Surrogate-model predictions

compound, case, theory, binding energy (positive if they attract) (between neutral defects) [eV]
monoclinic HfO2, Hf atom occupying an O site paired with La substituting for Hf, ML-predicted HSE06, 4.16